Estimated by a model fitted to DFT

Task: estimate the ML-r²SCAN+rVV10 result for Pm-3m HoHg(100) on I41/a CaWO4(001) (remark: this method failed a lab check: work of separation).
Answer: work of separation W$_{sep}$ 2.4 J/m^2

Task: estimate the ML-r²SCAN+rVV10 result for Mo(110) on Ti-terminated Ti$_5$Si$_3$(0001) (remark: this method has passed no lab check, and failed one on pairs that react).
Answer: work of separation W$_{sep}$ 3.76 J/m^2

Q: What does ML-r²SCAN+rVV10 give for half-Heusler YNiSb(110) with a tetragonal CoPt(100) overlayer (remark: this method failed a lab check: work of separation)?
A: The work of separation W$_{sep}$ is 3.3 J/m^2.

Q: What does ML-r²SCAN+rVV10 give for P213 PdGa(100) on Fm-3m Rh(100)?
A: The work of separation W$_{sep}$ is 3.68 J/m^2.

Q: What does ML-r²SCAN+rVV10 give for Pt(111) on KCl(110) (rock salt structure) (remark: this method failed a lab check: a work of adhesion's change between two substrates)?
A: The work of separation W$_{sep}$ is 0.62 J/m^2.

Task: estimate the ML-r²SCAN+rVV10 result for orthorhombic CaZrO$_3$(010) with a hexagonal NbN(10$\bar{1}$0) overlayer (remark: this method failed a lab check: work of separation).
Answer: work of separation W$_{sep}$ 1.62 J/m^2

Q: What does ML-r²SCAN+rVV10 give for I4/mmm NbGa3(001) on Fd-3m LuRh2(111)?
A: The work of separation W$_{sep}$ is 3.87 J/m^2.

Task: estimate the ML-r²SCAN+rVV10 result for bcc Nb(110) with a cubic ZrIr$_3$(111) overlayer.
Answer: work of separation W$_{sep}$ 5.14 J/m^2

Task: estimate the ML-r²SCAN+rVV10 result for cubic KMgF$_3$(110) with a tetragonal InGaSb$_2$(100) [zincblende (110)] overlayer.
Answer: work of separation W$_{sep}$ 0.41 J/m^2

Task: estimate the ML-r²SCAN+rVV10 result for δ-NbN(100) with a cubic RuAl(100) overlayer.
Answer: work of separation W$_{sep}$ 5.95 J/m^2

Task: estimate the ML-r²SCAN+rVV10 result for tetragonal Sn(110) with a hexagonal Zr(10$\bar{1}$0) overlayer.
Answer: work of separation W$_{sep}$ 3.06 J/m^2

Q: What does ML-r²SCAN+rVV10 give for hexagonal YGa$_2$(11$\bar{2}$0) with a rhombohedral Ni$_3$C(11$\bar{2}$3) overlayer?
A: The work of separation W$_{sep}$ is 3.37 J/m^2.

Task: estimate the ML-r²SCAN+rVV10 result for AlB2-type YSi$_2$(10$\bar{1}$1) with a hexagonal Hf$_5$Si$_3$(0001) overlayer.
Answer: work of separation W$_{sep}$ 2.79 J/m^2

Task: estimate the ML-r²SCAN+rVV10 result for hexagonal SrCuAs(0001) with a γ′-Cu$_3$Al(001) overlayer (remark: this method failed a lab check: work of separation).
Answer: work of separation W$_{sep}$ 1.14 J/m^2

Task: estimate the ML-r²SCAN+rVV10 result for P63/mmc Ta3AlC2(0001) on Pnma GdGaO3(110) (remark: this method failed a lab check: work of separation).
Answer: work of separation W$_{sep}$ 2.61 J/m^2

Q: What does ML-r²SCAN+rVV10 give for B2 TbMg(100) with an α-Ga(100) overlayer?
A: The work of separation W$_{sep}$ is 2.63 J/m^2.

Q: What does ML-r²SCAN+rVV10 give for P4/nmm LaSF(001) on Fm-3m PbS(100)?
A: The work of separation W$_{sep}$ is 1.13 J/m^2.

Task: estimate the ML-r²SCAN+rVV10 result for orthorhombic SiS$_2$(010) with a hexagonal CuAlO$_2$(10$\bar{1}$0) overlayer.
Answer: work of separation W$_{sep}$ 0.24 J/m^2

Task: estimate the ML-r²SCAN+rVV10 result for orthorhombic HfSi$_2$(010) with a monoclinic TaSb$_2$(20$\bar{1}$) overlayer.
Answer: work of separation W$_{sep}$ 2.42 J/m^2

Task: estimate the ML-r²SCAN+rVV10 result for hexagonal Zr$_5$Ge$_3$(0001) with a L12 Ni$_3$Si(111) overlayer.
Answer: work of separation W$_{sep}$ 3.75 J/m^2

Q: What does ML-r²SCAN+rVV10 give for Pm-3m LaPd3(100) on P-3m1 PdTe2(0001)?
A: The work of separation W$_{sep}$ is 1.95 J/m^2.

Q: What does ML-r²SCAN+rVV10 give for Pm-3m NdCd(110) on Fm-3m CoSi2(110)?
A: The work of separation W$_{sep}$ is 3.12 J/m^2.

Q: What does ML-r²SCAN+rVV10 give for cubic LuS(100) with an orthorhombic IrGe(101) overlayer?
A: The work of separation W$_{sep}$ is 2.28 J/m^2.

Task: estimate the ML-r²SCAN+rVV10 result for Fm-3m Pt(111) on P4/nmm BaHI(001) (remark: this method failed a lab check: work of separation).
Answer: work of separation W$_{sep}$ 0.81 J/m^2

Q: What does ML-r²SCAN+rVV10 give for tetragonal Li$_2$CN$_2$(101) with a cubic HfO$_2$(111) overlayer?
A: The work of separation W$_{sep}$ is 0.77 J/m^2.

Task: estimate the ML-r²SCAN+rVV10 result for chalcopyrite CaGeN$_2$(110) with a hexagonal Mg(10$\bar{1}$0) overlayer (remark: this method failed a lab check: work of separation).
Answer: work of separation W$_{sep}$ 1.33 J/m^2

Q: What does ML-r²SCAN+rVV10 give for Fm-3m LaTe(100) on Pnnm CuSe2(001)?
A: The work of separation W$_{sep}$ is 2.11 J/m^2.

Task: estimate the ML-r²SCAN+rVV10 result for trigonal CaI$_2$(0001) with an orthorhombic PtO$_2$(010) overlayer.
Answer: work of separation W$_{sep}$ 0.25 J/m^2

Task: estimate the ML-r²SCAN+rVV10 result for Pm-3m SrTl(100) on Fd-3m HfW2(100).
Answer: work of separation W$_{sep}$ 2.85 J/m^2

Q: What does ML-r²SCAN+rVV10 give for orthorhombic Sr$_2$PdO$_3$(001) with a tetragonal TiAl(110) overlayer (remark: this method failed a lab check: work of separation)?
A: The work of separation W$_{sep}$ is 1.73 J/m^2.

Q: What does ML-r²SCAN+rVV10 give for cubic PrB$_6$(111) with a hexagonal ZrNi$_3$(0001) overlayer?
A: The work of separation W$_{sep}$ is 2.79 J/m^2.

Q: What does ML-r²SCAN+rVV10 give for antifluorite Rh$_2$P(110) with a cubic YbHg(100) overlayer?
A: The work of separation W$_{sep}$ is 3.12 J/m^2.